A fitted model's guesses for real and hypothetical materials

We ran ML-r2SCAN+rVV10 on Ag2CuAsSe4 (I4/mmm) and found that its Young's modulus is 58 GPa.
When Ba₂Sr₄Fe₃P₃O₁₈ (R3̄) is calculated with ML-r2SCAN+U, the d ln μ/d ln V of the magnetic moment μ is 0.05.
When Ag2Se (Fm-3m) is calculated with ML-r2SCAN, the electron-polaron mass m_pol is 0.102 m0.
We ran ML-r2SCAN on NbZn₂Al (P4/mmm) and found that its v_m is 4.11 km/s.
When Zn₁₉Co₂Sb₁₂Ir₆ (R3̄m) is calculated with ML-r2SCAN, the small-sphere absorption in water over the 400–700 nm range is 11.2 μm²/μm³.
We ran ML-r2SCAN on KAu2Ag2 (I4/mmm) (remark: probably metallic, and in good metals electrons carry most of the heat) and found that its minimum lattice contribution to the thermal conductivity is 0.375 W m⁻¹ K⁻¹.
We ran ML-r2SCAN on Sc4SbN3 (P63/mmc) and found that its v_m is 4.87 km/s.
When the Zn(0001)/BeO(101̄0) interface is calculated with ML-r2SCAN+rVV10, the interface spacing is 2.80 Å.
When AuAsF₆ (P1̄) is calculated with ML-r2SCAN + SOC, the spin-splitting parameter α of the valence band is 0.0000 eV Å.
We ran ML-r2SCAN on LiGaTaN₃ (P2₁) and found that its volume is 12.3 Å3/atom.
We ran ML-r2SCAN on LuCo6O8I (Fm-3m) and found that its absorptive part of the interband relative permittivity at 1.5 eV is 3.63.
We ran ML-r2SCAN on NbPd₉Al₂ (P4/mmm) and found that its B is 190 GPa.
When melt-quenched amorphous 47.5Al₂O₃–22Y₂O₃–30.5SiO₂ (mol%) is calculated with ML-r2SCAN+rVV10 (remark: a learned potential made the glass), the mean bond length ⟨d⟩ is 1.954 Å.
When Mg₄HfN₄ (C2/m) is calculated with ML-r2SCAN, the electron density-of-states effective mass is 0.36 m0.
When Ba₃As₄Ir (I4/mcm) is calculated with ML-r2SCAN, the unscreened Drude ħω_p is 2.06 eV.
We ran ML-r2SCAN on GdCu₂Si₂ (I4/mmm) and found that its small-sphere absorption in water over the 400–700 nm range is 14.8 μm²/μm³.
We ran ML-HSE06 on a Tm_Hg center in Ca₂Mn₂Hg₆Se₇S₃ (R32) (remark: further charges may be stable; 4f levels left out) and found that its (+/0) defect level below the bottom of the conduction band is 0.05 eV.
When Mn5Ru6Ga (Cmmm) is calculated with ML-r2SCAN, the spectral position of the reflectivity minimum is 514 nm.
When AlGaFe16Cu6Ge2 (R3m) is calculated with ML-r2SCAN, the density of states at the Fermi level is 0.539 per eV per atom.
When Mg₃Ru₂PdSn₃ (P6̄2m) is calculated with ML-r2SCAN, the volume is 17.9 Å3/atom.
When LaNb₂N₄ (Cmcm) is calculated with ML-r2SCAN, the absorptive part of the interband relative permittivity at 0.75 eV is 4.40.
We ran ML-r2SCAN+U on Ba3Fe2GeO9 (P-3m1) and found that its ω_p,max is 1.67 eV.
We ran ML-HSE06 on a Zr_Pr center in Na₂PrIO₆ (P2₁/c) (remark: further charges may be stable; 4f levels left out) and found that its (+/0) defect level below the bottom of the conduction band is 1.12 eV.
When zinc hexafluorostannate (R3̄) is calculated with ML-r2SCAN+U shifted to the HSE06 gap, the zero-frequency electronic refractive index is 1.480.